# Approximate values from a learned model (not simulated directly)

We ran ML-r2SCAN+rVV10 with HSE06 band edges on Pt (100) (Fm$\bar{3}$m) on TiCoSb (110) (F$\bar{4}$3m) (remark: this method failed a lab check) and found that its Schottky barrier Φ$_{n}$ is 0.64 eV. When HfIr$_{3}$ (100) (Pm$\bar{3}$m) on MnTe (0001) (P6$_{3}$/mmc) is calculated with ML-r2SCAN+rVV10 with HSE06 band edges (remark: this method failed a lab check), the Schottky barrier Φ$_{n}$ is 1.12 eV. We ran ML-r2SCAN+rVV10 with HSE06 band edges on Cu (111) (Fm$\bar{3}$m) on KBr (100) (Fm$\bar{3}$m) (remark: this method failed a lab check) and found that its Schottky barrier Φ$_{n}$ is 2.19 eV. We ran ML-r2SCAN+rVV10 with HSE06 band edges on Ti$_{5}$Si$_{4}$ (001) (P4$_{1}$2$_{1}$2) on ZnS (110) (F$\bar{4}$3m) (remark: this method failed a lab check) and found that its Schottky barrier Φ$_{n}$ is 1.28 eV. We ran ML-r2SCAN+rVV10 with HSE06 band edges on Cu$_{3}$Sn (100) (Pmmn) on MoO$_{3}$ (100) (Pnma) (remark: this method failed a lab check) and found that its Schottky barrier Φ$_{n}$ is 0.25 eV. When Pb (110) (Fm$\bar{3}$m) on KMgH$_{3}$ (110) (Pm$\bar{3}$m) is calculated with ML-r2SCAN+rVV10 with HSE06 band edges (remark: this method failed a lab check), the Schottky barrier Φ$_{n}$ is 1.04 eV. We ran ML-r2SCAN+rVV10 with HSE06 band edges on CrB (010) (Cmcm) on YAlO$_{3}$ (001) (Pnma), fit 3 (remark: this method failed a lab check) and found that its Schottky barrier Φ$_{n}$ is 3.30 eV. We ran ML-r2SCAN+rVV10 with HSE06 band edges on NbSe$_{2}$ (0001) (P6$_{3}$/mmc) on Si$_{3}$N$_{4}$ (10$\bar{1}$0) (P6$_{3}$/m) (remark: this method failed a lab check) and found that its Schottky barrier Φ$_{n}$ is 4.46 eV. When SiTe$_{2}$ (0001) (P$\bar{3}$m1) on AlN (0001)A (P6$_{3}$mc) is calculated with ML-r2SCAN+rVV10 with HSE06 band edges (remark: this method failed a lab check), the Schottky barrier Φ$_{n}$ is 2.07 eV. When Cu$_{3}$Au (110) (Pm$\bar{3}$m) on CaGe$_{2}$O$_{5}$ (010) (P$\bar{1}$) is calculated with ML-r2SCAN+rVV10 with HSE06 band edges (remark: this method failed a lab check), the Schottky barrier Φ$_{n}$ is 0.81 eV. When TaN (11$\bar{2}$0) (P$\bar{6}$2m) on Sr$_{3}$GaN$_{3}$ (0001) (P6$_{3}$/m) is calculated with ML-r2SCAN+rVV10 with HSE06 band edges (remark: this method failed a lab check), the Schottky barrier Φ$_{n}$ is 0.20 eV. We ran ML-r2SCAN+rVV10 with HSE06 band edges on ZrSiSe (001) (P4/nmm) on InSe (0001) (P6$_{3}$/mmc) (remark: this method failed a lab check) and found that its Schottky barrier Φ$_{n}$ is 0.28 eV.